{"compound": "YBiO4", "space_group": "P2/c, No. 13", "system": "Bi_Y + Y_Bi antisite pair, charge: 0", "method": "ML-r²SCAN", "swap energy ΔE_swap for two nearby atoms [eV]": 1.5}
{"compound": "VTiPdPt", "space_group": "Pmmm", "system": "Pd and Ti on each other's sites, charge: 0", "method": "ML-r²SCAN", "swap energy ΔE_swap for two nearby atoms [eV]": 0.7}